Estimated by a model fitted to DFT

crystal & symmetry & system & method & binding energy of the complex for As_O^{+} + Re_Hf^{3+} ⇌ (As_O-Re_Hf)^{4+} (isolated defects minus complex) [eV] \\
\hline
HfO2 & Pca21 & complex of substitutional arsenic on the oxygen site and substitutional rhenium on the hafnium site & ML-HSE06 hybrid DFT & 0.47 \\